Surrogate-model predictions

P63/mmc Ti2GaN(0001) on Fm-3m KBr(100); surrogate r2SCAN+rVV10 (remark: this method failed a lab check: work of separation); work of separation: 0.49 J/m²
Fd-3m LaNi2(111) on Pn-3m Cu2O(111); surrogate r2SCAN+rVV10 (remark: this method failed a lab check: work of separation); work of separation: 2.43 J/m²